Surrogate-model predictions

With estimated hybrid DFT (HSE06), we obtain for a B–Al defect pair ($\mathrm{B_{Al}}$–$\mathrm{Al_{i}}$) in 2H-aluminum nitride a binding energy of the complex for n-type limit, E$_F$ = E$_c$ (energy released on pairing) of 2.61 eV.